# Predictions of a model fitted to DFT for known or invented materials

[ML-r2SCAN+rVV10] glassy 26.6In2O3–31.6ZnO–30.4SiO2–11.4HfO2 (mol%) (remark: a learned potential made the glass): Young's modulus of elasticity = 98 GPa
[ML-r2SCAN+rVV10] glassy 50Ta2O5–28.6Y2O3–16.1MgO–5.4ZrO2 (mol%) (remark: a learned potential made the glass): Young's modulus of elasticity = 105 GPa